Surrogate-model predictions

Compound  Functional  Remark  Result
Fm-3m DyH2(111) on Fm-3m Ag(110)  ML-r2SCAN+rVV10  -  ideal work of separation (W_sep) 1.7 J m⁻²
tetragonal NiSi3P4 (102) on top of trigonal GaAsO4 (01-12)  ML-r2SCAN+rVV10  -  ideal work of separation (W_sep) 1.34 J m⁻²
body-centered tetragonal In (001) on top of Mn5Si3-type Y5Si3 (10-10)  ML-r2SCAN+rVV10  -  ideal work of separation (W_sep) 2.15 J m⁻²
orthorhombic Cr3C2 (001) on top of pyrite-type CuS2 (110)  ML-r2SCAN+rVV10  -  ideal work of separation (W_sep) 3.67 J m⁻²
W (110)/Ta3N5 (011)  ML-r2SCAN+rVV10  this method failed its lab check  separation work 2.56 J m⁻²
cubic ZrMo2 (111) on top of cubic HfO2 (111)  ML-r2SCAN+rVV10  this method failed a lab check: work of separation  ideal work of separation (W_sep) 1.78 J m⁻²
AgMg (110)/Li-terminated LiAlO2 (101)  ML-r2SCAN+rVV10  this method failed a lab check: a work of adhesion's change between two substrates  separation work 0.73 J m⁻²
orthorhombic SrNbO3 (010) on top of C49 ZrSi2 (010)  ML-r2SCAN+rVV10  -  ideal work of separation (W_sep) 2.55 J m⁻²
hexagonal MnAs (10-11) on top of bcc Ta (110)  ML-r2SCAN+rVV10  -  ideal work of separation (W_sep) 3.56 J m⁻²
A15 Nb3Au (110) on top of cubic AuZn (110)  ML-r2SCAN+rVV10  -  ideal work of separation (W_sep) 3.49 J m⁻²
trigonal AgScSe2 (10-14) on top of tetragonal Sr2ZnN2 (001)  ML-r2SCAN+rVV10  -  ideal work of separation (W_sep) 1.09 J m⁻²
tetragonal Nb3B2 (100) on top of cubic SrMg (110)  ML-r2SCAN+rVV10  -  ideal work of separation (W_sep) 2.04 J m⁻²